{"formula": "InAlH4", "sg": "F-43m", "xc": "ML-r²SCAN+rVV10", "Young's modulus [GPa]": 23.4}